At the ML-r2SCAN+U level, Ba4CoTa10O30 (space group Imm2) shows an elastic constant (C13) of 102 GPa. At the ML-r2SCAN+rVV10 level, Sb4SnSe7 (space group P21/m) shows an elastic constant (C13) of 16 GPa. At the ML-r2SCAN+U level, Mn2HfTeO8 (space group Cmmm) shows an elastic constant (C13) of 127 GPa. According to ML-r2SCAN, Sr2CuRuO6 (space group I4/m) has an elastic constant (C13) of 107 GPa. At the ML-r2SCAN level, V8Ru4Pd3 (space group Cc) shows an elastic constant (C13) of 149 GPa. According to ML-r2SCAN+rVV10, C6H2BeO4S (space group P2_1/c) has an elastic constant (C13) of 12 GPa. At the ML-r2SCAN level, Sr3Mg4Sn4 (space group Immm) shows an elastic constant (C13) of 16 GPa. At the ML-r2SCAN level, Nb5C2Sb (space group I4/mcm) shows an elastic constant (C13) of 142 GPa. At the ML-r2SCAN level, BaPtAuAg5 (space group Imm2) shows an elastic constant (C13) of 64 GPa. At the ML-r2SCAN level, NaLiCa6TaSbO12 (space group R3m) shows an elastic constant (C13) of 55 GPa. According to ML-r2SCAN+rVV10, Y3Cu2Bi3Pd (space group I4/mmm) has an elastic constant (C13) of 48 GPa. According to ML-r2SCAN, Na2Mg7Zn4Au2 (space group C2/m) has an elastic constant (C13) of 27 GPa.